Values estimated by a neural network for real and hypothetical materials (not calculations)

| compound | space group | system | functional | remark | result |
|---|---|---|---|---|---|
| Ba3Nb6Br2F18 | P-3m1 | - | ML-r²SCAN | - | G 17.7 GPa |
| Pd6Cu7 | P63/mmc | - | ML-r²SCAN | - | enthalpy of formation -0.09 eV per atom |
| B4H10N4S2 | I23 | - | ML-HSE | - | estimated band gap Eg 5.65 eV |
| Ca2GaSiP | P21/m | - | ML-r2SCAN+rVV10 | - | estimated band gap Eg 0.04 eV |
| InAlAs2(001)/ScGa interface | - | - | ML-r2SCAN with HSE06 band edges | this method failed a lab check | n-type SBH 0.30 eV |
| W2Au | Cmme | - | ML-r²SCAN | - | G 83 GPa |
| Ag(100) (Fm-3m)/Sr2B2O5(100) (P21/c) interface | - | - | ML-r2SCAN+rVV10 with HSE06 band edges | this method failed a lab check | n-type SBH 2.84 eV |
| non-crystalline N20Si80 (2.543 g/cm3) | - | - | ML-r²SCAN | a learned potential made the glass | static relative permittivity 16.6 |
| Rb2NpS3 | C2/m | Np vacancy | ML-DD-RSH-CAM | further charges may be stable | (0/1-) level relative to the valence band maximum 1.94 eV |
| (111)-oriented UFe4Si7Ge2 surface | Pmmm | - | ML-r²SCAN | - | WF 4.30 eV |
| lutetium orthoniobate (LuNbO4) | P2/c | Lu-site Ti, in the growth regime where the defect forms most readily | ML-r2SCAN with HSE06 band edges | further charges may be stable | formation energy (EF = Eg/2) -0.19 eV |
| La4Fe4CoSi8Os3 | P1 | - | ML-r²SCAN | - | enthalpy of formation -0.58 eV per atom |